Calculated results with some random noise added

Within approximate HSE, a substitutional magnesium impurity at the gallium site paired with a substitutional selenium impurity at the arsenic site in gallium monoarsenide is found to have a binding energy of the complex (> 0 is attractive) for neutral defects of 2 eV.
Interstitial silicon diffusion in diamond-cubic carbon (Fd-3m) (neutral charge state, unpaired electrons: 2) was studied in approximate r²SCAN (remark: If the spin changes on the way, to 0 unpaired electrons, the barrier in r2SCAN could be as low as 4.75 eV; If the spin changes on the way, to 0 unpaired electrons, the barrier in HSE06 could be as low as 4.83 eV, or lower if opposite spins part), where its three-dimensional migration energy equals 6.06 eV.
A substitutional germanium impurity at the silicon site paired with the hydrogen interstitial in 4H-carborundum (P6_3mc) was studied in approximate HSE, where its binding energy of the complex (> 0 is attractive) for Fermi energy at mid-gap equals -0.1 eV.
Within approximate HSE, a silicon vacancy paired with the hydrogen interstitial in α-quartz silicon(IV) oxide (P3_221) (remark: v_Si–H_i(-1) may not be converged) is found to have a (-/2-) defect level above the top of the valence band of 4.57 eV.
A substitutional niobium impurity at the zirconium site paired with an oxygen vacancy in monoclinic zirconium(IV) oxide was studied in approximate HSE, where its binding energy of the complex (> 0 is attractive) for Nb_Zr^{+} + V_O^{+} ⇌ (Nb_Zr-V_O)^{2+} equals 0.78 eV.
Within approximate HSE, a substitutional carbon impurity at the silicon site paired with a substitutional phosphorus impurity at the silicon site in beta-trisilicon tetranitride is found to have a binding energy of the complex (> 0 is attractive) for Fermi energy at mid-gap of 0.21 eV.
Within approximate r²SCAN, interstitial gold diffusion in ordered crystalline indium gallium zinc oxide (P2/m) (1+ charge state) (remark: r2SCAN's barrier changed by +0.31 eV from the smaller supercell to the larger, so it may not be converged in the cell's size) is found to have a migration barrier height along [0 1 0] of 0.56 eV.
Within approximate r²SCAN, interstitial platinum diffusion in θ-aluminum(III) oxide (C2/m) (2+ charge state) is found to have a migration barrier height along [0 1 0] of 1.22 eV.
Within approximate HSE, C on B's site next to Si on B's site in h-BN (P63/mmc) is found to have a binding energy of the complex (> 0 is attractive) for Fermi energy at mid-gap of -0.8 eV.
Within approximate HSE, Ti on Mo's site next to a vacancy of Mo in 2H-MoS2 (P63/mmc) is found to have a binding energy of the complex (> 0 is attractive) for Ti_Mo^{-} + V_Mo^{-} ⇌ (Ti_Mo-V_Mo)^{2-} of 1.13 eV.
H migration by the interstitial mechanism in GaSb (F-43m) (zinc-blende, charge +1) was studied in approximate HSE, where its three-dimensional migration energy equals 0.66 eV.
A substitutional fluorine impurity at the oxygen site paired with the hydrogen interstitial in disilicon dinitride oxide (Cmc2_1) was studied in approximate HSE (remark: the host may rearrange around F_O–H_i(0)), where its binding energy of the complex (> 0 is attractive) for F_O^{+} + H_i^{-} ⇌ (F_O-H_i)^{0} equals 2.62 eV.
Within approximate HSE, interstitial H next to interstitial H in monoclinic HfO2 (P21/c) is found to have a binding energy of the complex (> 0 is attractive) for Fermi level at the host's own trapped hole's level of -0.26 eV.
Within approximate HSE, Sc on Hf's site next to Ta on Hf's site in HfZrO4 (Pc) (an ordered alloy) (remark: some electrons of Sc_Hf–Ta_Hf(-4) may be the host's own; some electrons of Ta_Hf(-3) may be the host's own) is found to have a binding energy of the complex (> 0 is attractive) for Sc_Hf^{-} + Ta_Hf^{3-} ⇌ (Sc_Hf-Ta_Hf)^{4-} of 0.18 eV.
A substitutional silver impurity at the zinc site paired with the hydrogen interstitial in zinc monoxide was studied in approximate HSE, where its binding energy of the complex (> 0 is attractive) for Ag_Zn^{-} + H_i^{+} ⇌ (Ag_Zn-H_i)^{0} equals 1.2 eV.
A substitutional titanium impurity at the gallium site paired with a substitutional zinc impurity at the gallium site in beta-gallium sesquioxide (C2/m) was studied in approximate HSE, where its binding energy of the complex (> 0 is attractive) for Ti_Ga^{0} + Zn_Ga^{-} ⇌ (Ti_Ga-Zn_Ga)^{-} equals -0.17 eV.
Sr on La's site next to Sr on La's site in rhombohedral LaAlO3 (R-3c) was studied in approximate HSE, where its binding energy of the complex (> 0 is attractive) for Sr_La^{-} + Sr_La^{-} ⇌ (Sr_La-Sr_La)^{2-} equals -0.24 eV.
Within approximate HSE, a substitutional lithium impurity at the magnesium site paired with the hydrogen interstitial in magnesium monoxide is found to have a binding energy of the complex (> 0 is attractive) for Li_Mg^{-} + H_i^{-} ⇌ (Li_Mg-H_i)^{2-} of 0.06 eV.
Within approximate r²SCAN, O migration by the interstitial mechanism in Si (Fd-3m) (diamond-cubic, charge 0) (remark: At the highest saddle the closed shell isn't the lowest electronic state) is found to have a three-dimensional migration energy of 2.24 eV.
Within approximate r²SCAN, interstitial cobalt diffusion in tetragonal strontium titanium trioxide (I4/mcm) (2+ charge state, unpaired electrons: 1) (remark: The search reached its limit of time before it had tried every likely hop, so a lower path is likelier than usual; If the spin changes on the way, to 3 unpaired electrons, the barrier in r2SCAN could be as low as 1.56 eV; If the spin changes on the way, to 3 unpaired electrons, the barrier in HSE06 could be as low as 1.48 eV) is found to have a three-dimensional migration energy of 1.82 eV.
A substitutional aluminum impurity at the silicon site paired with an oxygen vacancy in hafnium(IV) silicate (I4_1/amd) was studied in approximate HSE, where its binding energy of the complex (> 0 is attractive) for Al_Si^{0} + V_O^{2+} ⇌ (Al_Si-V_O)^{2+} equals 1.36 eV.
Within approximate HSE, a substitutional niobium impurity at the titanium site paired with a titanium vacancy in anatase titanium(IV) oxide (remark: the host may rearrange around Nb_Ti–v_Ti(+1)) is found to have a (+/3-) defect level above the top of the valence band of 1.49 eV.
A substitutional carbon impurity at the nitrogen site paired with a substitutional carbon impurity at the nitrogen site in aluminium nitride was studied in approximate HSE, where its (2+/0) defect level above the top of the valence band equals 1.78 eV.
Within approximate r²SCAN, vacancy-assisted diffusion of substitutional tin on tantalum sites in WC-type tantalum(III) nitride (P-6m2) is found to have an energy barrier for migration in at least the [0 0 1] direction of 3.69 eV.
Within approximate r²SCAN, Mg migration by the vacancy mechanism in ZnSe (F-43m) (zinc-blende, on Zn's site, paired with a vacancy of Zn, charge -2) is found to have a three-dimensional migration energy of 1.47 eV.
A substitutional aluminum impurity at the zinc site paired with a tellurium vacancy in zinc telluride was studied in approximate HSE (remark: Al_Zn–v_Te can rearrange into a lower defect; v_Te can rearrange into a lower defect), where its binding energy of the complex (> 0 is attractive) for Fermi energy at the valence band edge equals -1.02 eV.
Vacancy-assisted diffusion of substitutional magnesium on rhodium sites in elemental rhodium was studied in approximate r²SCAN, where its three-dimensional migration energy equals 1.97 eV.
Al on Ge's site next to N on O's site in α-quartz GeO2 (P3121) was studied in approximate HSE (remark: Al_Ge–N_O(+2) has rearranged away from the named sites; the host may rearrange around Al_Ge–N_O(+2)), where its (2+/+) defect level above the top of the valence band equals 0.53 eV.
Within approximate HSE, interstitial platinum diffusion in bixbyite yttrium sesquioxide (Ia-3) (neutral charge state) is found to have a three-dimensional migration energy of 1.67 eV.
Indium on a lattice site paired with indium on a lattice site in germanium was studied in approximate HSE, where its binding energy of the complex (> 0 is attractive) for neutral defects equals 0.08 eV.
Interstitial nitrogen diffusion in fluorite-type calcium difluoride (Fm-3m) (1- charge state, unpaired electrons: 2) was studied in approximate r²SCAN, where its three-dimensional migration energy equals 0.44 eV.
N on P's site next to a vacancy of Ga in zinc-blende GaP (F-43m) was studied in approximate HSE (remark: N_P–v_Ga can rearrange into a lower defect; v_Ga can rearrange into a lower defect), where its binding energy of the complex (> 0 is attractive) for Fermi energy at mid-gap equals 0.74 eV.